A fitted model's guesses for materials that may not exist (not calculations)

crystal; symmetry; functional; hole mass (along c) [m_e]
ScIn4Cl7; C2/m; ML-r2SCAN+rVV10; 1.09
CsLiTe; Cmcm; ML-r2SCAN+rVV10; 2.28
BaNd2ZnS5; I4/mcm; ML-r2SCAN+rVV10; 0.76
Sn(SO3)2; R3; ML-r2SCAN+rVV10; 4.5
Cd2CCl6; P-31m; ML-r2SCAN+rVV10; 4.5
BaYAuTe2Se; Cmcm; ML-r2SCAN+rVV10; 0.96
Sr4Nb2O9; P-3m1; ML-r2SCAN meta-GGA; 8.9
CsNaSr2Be3Sb2P2; P-1; ML-r2SCAN+rVV10; 3.1